Estimates for ideal, clean interfaces

Ba3P4(010) (Fdd2) with a DyH2(111) (Fm-3m) overlayer / surrogate r²SCAN+rVV10 (remark: this method failed a lab check: work of separation) / separation work: 0.9 J/m²
Cu(001) on a ScPO4(100) (zircon structure) substrate / surrogate r²SCAN+rVV10 (remark: this method failed a lab check: a work of adhesion's change between two substrates) / ideal work of separation (W_sep): 0.7 J/m²
Cmcm HfSi2(021) on I4/mcm W2B(101) / surrogate r²SCAN+rVV10 / separation work: 4.1 J/m²
C(110) (Fd-3m) with a Pt2Ge3(100) (Pnma) overlayer / surrogate r²SCAN+rVV10 (remark: this method failed a lab check: work of separation) / separation work: 3.5 J/m²
P63/mmc Ti2GaN(0001) on Im-3m Cr(100) / surrogate r²SCAN+rVV10 / separation work: 3.6 J/m²
P63/mmc Ti(0001) on Fm-3m ScB12(111) / surrogate r²SCAN+rVV10 / separation work: 8.6 J/m²
La(001) on a NaF(001) (rock salt structure) substrate / surrogate r²SCAN+rVV10 (remark: this method failed a lab check: a work of adhesion's change between two substrates) / ideal work of separation (W_sep): 0.4 J/m²
R-3m TlBiS2(10-14) on Pnma ThSe2(101) / surrogate r²SCAN+rVV10 / separation work: 0.7 J/m²
BaNiF6(10-10) (R-3m) with a Mo3Ge(100) (Pm-3n) overlayer / surrogate r²SCAN+rVV10 (remark: this method failed a lab check: work of separation) / separation work: 2.7 J/m²
TlInS2(0001) (P63/mmc) with a Ni2Ge(001) (Pnma) overlayer / surrogate r²SCAN+rVV10 (remark: this method failed a lab check: work of separation) / separation work: 1.2 J/m²
P63/mmc Mg(0001) on R-3 ZnGeO3(0001) / surrogate r²SCAN+rVV10 (remark: this method failed a lab check: work of separation) / separation work: 1.1 J/m²
Fm-3m Cu(100) on Pnma SrCO3(101) / surrogate r²SCAN+rVV10 (remark: this method failed a lab check: work of separation) / separation work: 0.7 J/m²